Estimated by a model fitted to DFT

ML-predicted r2SCAN+rVV10 gives I41/a BaAu2O4(112) on F-43m GaP(110) a work of separation of 2.52 J/m^2.

ML-predicted r2SCAN+rVV10 predicts that Ima2 barium indate (100) on a Fm-3m lead sulfide (110) substrate has a work of separation of 1.86 J/m^2.